ML estimates for known or invented materials (not calculations)

formula; symmetry; method; predicted band-gap energy [eV]
Ga3 Mg1 Sn5; P4/nmm, no. 129; ML-r2SCAN; 0.0
Ag1 Br16 Ir2 Pb3 Sb8; P-3m1, no. 164; ML-r2SCAN+rVV10; 0.5
C₄H₁₃NO₆P₂Zn; P-1, no. 2; ML-r2SCAN+rVV10; 5.8
B1 Ba1 Ir2 Zn2; F-43m, no. 216; ML-r2SCAN; 0.0
Sc2ZrBSe; R3m; ML-PBEsol; 0.0
Ac1 Rh1 Si3; C2/m, no. 12; ML-r2SCAN; 0.0
Sc5 Te4; I4/m, no. 87; ML-r2SCAN; 0.0
As5 Nb6 S4; P-62m, no. 189; ML-r2SCAN; 0.0